Estimated by a model fitted to DFT

compound; symmetry; system; functional; remark; result
4H-SiC; P63mc; first-neighbour pair formed by Bi on the C sublattice and Sn on the C sublattice; ML-HSE06; shallow levels aren't counted; position of the +1/-1 level above the VBM 2.55 eV
Hf0.5Zr0.5O2 in hafnia's polar orthorhombic form, with Hf and Zr in alternate (001) planes; -; complex of an O atom occupying a Zr site and a Mn atom at an interstitial site; ML-estimated HSE06; shallow levels aren't counted; transition level above valence band (-2/-3) 4.15 eV